Properties predicted by machine learning for real and hypothetical materials (not calculations):

Compound	Symmetry	Functional	Remark	Top optical phonon [cm⁻¹]
PbLa3VO8	Cmcm	ML-r2SCAN meta-GGA	without LO-TO splitting	857
orthorhombic NiZrSnO6	Pca21, orthorhombic	ML-r2SCAN+U	without LO-TO splitting	756